Formula, Functional, Remark, Result
Pmc21 InGaN2(010) [wurtzite (10-10)] on Fm-3m CaS(100), ML-r²SCAN+rVV10 with HSE06 band edges, -, valence offset (film less substrate) 0.43 eV
melt-quenched amorphous K83Mo13O4 (ρ = 2.517 g/cm³), ML-r2SCAN, a learned potential made the glass, static dielectric constant 13.2